formula & symmetry & method & spacing between the uppermost valence band and the next one of like spin [eV] \\
\hline
BiPu$_{2}$S$_{6}$Tl$_{3}$ & C2/m, #12 & ML-r2SCAN+rVV10 & 0.008 \\
Co(O2)F2 & P-1 & ML-r2SCAN+U+rVV10 & 0.036 \\
AgCo$_{2}$F$_{8}$Ga & C2/m, #12 & ML-r2SCAN+U & 0.229 \\
As$_{8}$Fe$_{9}$O$_{32}$ & P-1, #2 & ML-r2SCAN+U & 0.047 \\
AuCl$_{8}$Rb$_{2}$U & P2/m, #10 & ML-r2SCAN+U & 0.260 \\
BFeNaO$_{3}$ & P3m1, #156 & ML-r2SCAN+U & 0.146 \\
CaF$_{36}$Pd$_{2}$V$_{6}$ & I4/m, #87 & ML-r2SCAN+U & 0.007 \\
CrMn$_{4}$O$_{44}$P$_{12}$Ta$_{3}$ & P6$_{3}$, #173 & ML-r2SCAN+U & 0.003 \\
B$_{2}$GeNiO$_{6}$ & R-3, #148 & ML-r2SCAN+U & 0.029 \\
CoSi$_{12}$H$_{26}$C$_{8}$N$_{10}$ & Pnma, #62 & ML-r2SCAN+rVV10 & 0.013 \\
Sr2LaCu2AlO7 & Ima2 & ML-r²SCAN & 0.000 \\
NiSe$_{2}$ & Pa-3, #205 & ML-r²SCAN & 0.016 \\
CaCuF$_{6}$Na & P312, #149 & ML-r²SCAN & 0.002 \\
Pr3NpP2N8 & P-3m1 & ML-r²SCAN & 0.258 \\
B$_{2}$MnO$_{6}$Ti & P-1, #2 & ML-r2SCAN+U & 0.185 \\
H$_{14}$Hf$_{8}$NiO$_{6}$S$_{4}$ & P2$_{1}$, #4 & ML-r2SCAN+rVV10 & 0.074 \\
CsCoPaS4 & Imma & ML-r²SCAN & 0.019 \\
Br$_{2}$CrI$_{2}$Rb$_{2}$ & Cmce, #64 & ML-r2SCAN+U+rVV10 & 0.078 \\
CrMo$_{2}$O$_{8}$Rb & P-3m1, #164 & ML-r2SCAN+U & 0.037 \\
Nb3TlVFeCl14 & Pnma & ML-r2SCAN+U & 0.000 \\
CrK$_{3}$O$_{8}$P$_{2}$ & C2/m, #12 & ML-r2SCAN+U & 0.071 \\
CrGaO$_{3}$ & R3c, #161 & ML-r²SCAN & 0.008 \\
Cs2KRbFe4I16 & P31m & ML-r2SCAN+U+rVV10 & 0.005 \\
AgBr$_{6}$OsRb$_{2}$ & C2/m, #12 & ML-r2SCAN+U+rVV10 & 0.080 \\